Estimates for ideal, clean interfaces

According to ML-estimated r²SCAN+rVV10, cubic Rh2P(111)/cubic LaH2(111) has a work of separation of 2.88 J/m^2.
At the ML-estimated r²SCAN+rVV10 level, tetragonal ZrAl3(001)/cubic GaN(100) (remark: this method failed a lab check: work of separation) shows a work of separation of 4.1 J/m^2.
At the ML-estimated r²SCAN+rVV10 level, Pnma SrCaSn(100) on Fm-3m Li2S(111) shows a work of separation of 0.64 J/m^2.
According to ML-estimated r²SCAN+rVV10, hexagonal LiPd(0001)/orthorhombic MgSiN2(100) (remark: this method failed a lab check: work of separation) has a work of separation of 1.96 J/m^2.
According to ML-estimated r²SCAN+rVV10, hexagonal PtSb(10-10)/hexagonal Mg(0001) has a work of separation of 1.44 J/m^2.
At the ML-estimated r²SCAN+rVV10 level, Cmcm NiB(010) on Fm-3m LaSb(100) shows a work of separation of 1.71 J/m^2.
According to ML-estimated r²SCAN+rVV10, orthorhombic ScGe(010)/hexagonal Li3N(10-10) (remark: this method failed a lab check: work of separation) has a work of separation of 1.74 J/m^2.
According to ML-estimated r²SCAN+rVV10, orthorhombic Ti6Ge5(011)/hexagonal Nd(0001) has a work of separation of 2.42 J/m^2.
At the ML-estimated r²SCAN+rVV10 level, orthorhombic Y3TaO7(100)/orthorhombic Ag2O3(010) shows a work of separation of 1.78 J/m^2.
At the ML-estimated r²SCAN+rVV10 level, P42/mnm GeO2(110) on I-42d ZnGeAs2(110) shows a work of separation of 0.46 J/m^2.
According to ML-estimated r²SCAN+rVV10, tetragonal YB4(100)/cubic Ac(111) has a work of separation of 2.72 J/m^2.
At the ML-estimated r²SCAN+rVV10 level, cubic CuAu3(111)/tetragonal NbRu(101) shows a work of separation of 3.47 J/m^2.
At the ML-estimated r²SCAN+rVV10 level, cubic Co(110)/cubic ZrO2(111) (remark: this method failed a lab check: work of separation) shows a work of separation of 1.35 J/m^2.
At the ML-estimated r²SCAN+rVV10 level, trigonal TiTe2(0001)/cubic K(111) shows a work of separation of 0.87 J/m^2.
According to ML-estimated r²SCAN+rVV10, trigonal Pd3P2S8(0001)/hexagonal CaIn2P2(0001) has a work of separation of 0.56 J/m^2.
At the ML-estimated r²SCAN+rVV10 level, Fd-3m YRh2(111) on Im-3m Mo(110) shows a work of separation of 3.78 J/m^2.
According to ML-estimated r²SCAN+rVV10, tetragonal TiAl3(001)/cubic Li2O(111) (remark: this method failed a lab check: work of separation) has a work of separation of 0.81 J/m^2.
According to ML-estimated r²SCAN+rVV10, tetragonal NbRu(111)/hexagonal Be(0001) has a work of separation of 4.62 J/m^2.
According to ML-estimated r²SCAN+rVV10, P63/mmc PdTe(10-10) on P-3m1 Mg3Sb2(10-11) (remark: this method failed a lab check: work of separation) has a work of separation of 0.58 J/m^2.
According to ML-estimated r²SCAN+rVV10, Fm-3m Pt(100) on R-3m NaTmS2(10-14) (remark: this method failed a lab check: work of separation) has a work of separation of 1.99 J/m^2.
According to ML-estimated r²SCAN+rVV10, Al(001) in contact with LaInO3(100) (remark: this method failed a lab check: a work of adhesion's change between two substrates) has a work of separation of 1.87 J/m^2.
At the ML-estimated r²SCAN+rVV10 level, cubic Au(100)/orthorhombic CaZrO3(010) (remark: this method failed a lab check: work of separation) shows a work of separation of 1.02 J/m^2.
At the ML-estimated r²SCAN+rVV10 level, cubic Pd(110)/hexagonal CdBr2(0001) [4H polytype] (remark: this method failed a lab check: work of separation) shows a work of separation of 0.69 J/m^2.
According to ML-estimated r²SCAN+rVV10, I4/mcm Zr2Ni(110) on P63/mmc Nb2AlC(0001) has a work of separation of 4.37 J/m^2.
At the ML-estimated r²SCAN+rVV10 level, rhombohedral Y2C(0001)/cubic Pb(100) shows a work of separation of 1.97 J/m^2.
According to ML-estimated r²SCAN+rVV10, cubic TiIr3(100)/hexagonal WC(10-11) has a work of separation of 5.43 J/m^2.
According to ML-estimated r²SCAN+rVV10, hexagonal Lu(0001)/tetragonal CaZnF4(101) (remark: this method failed a lab check: work of separation) has a work of separation of 3.23 J/m^2.
At the ML-estimated r²SCAN+rVV10 level, cubic Mo(111)/orthorhombic CsS(010) (remark: this method failed a lab check: work of separation) shows a work of separation of 1.41 J/m^2.
At the ML-estimated r²SCAN+rVV10 level, 4H SiC(10-10)/orthorhombic CsCuO(010) shows a work of separation of 0.78 J/m^2.
According to ML-estimated r²SCAN+rVV10, monoclinic Ta6S(10-1)/cubic V(110) has a work of separation of 4.36 J/m^2.
At the ML-estimated r²SCAN+rVV10 level, Mo(110) on Ta2O5(111) (B-type pentoxide structure) (remark: this method failed a lab check: a work of adhesion's change between two substrates) shows a work of separation of 1.88 J/m^2.
At the ML-estimated r²SCAN+rVV10 level, I4/mmm Pt2Si(112) on P4/nmm SnO(001) (remark: this method failed a lab check: work of separation) shows a work of separation of 1.32 J/m^2.